Output of a DFT surrogate for real and hypothetical materials (not first-principles results):

According to ML-r²SCAN+SOC, Ba2OI2 (space group P21/c) has a valence-band spin-splitting coefficient α of 0.000 eV Å. According to ML-r²SCAN+SOC, Li7CaPt7F37 (space group I4mm) has a valence-band spin-splitting coefficient α of 0.076 eV Å. At the ML-r²SCAN+SOC level, Sr4NBr5 (space group C2/m) shows a valence-band spin-splitting coefficient α of 0.000 eV Å. At the ML-r²SCAN+SOC level, TlICl4 (space group C2/c) shows a valence-band spin-splitting coefficient α of 0.000 eV Å.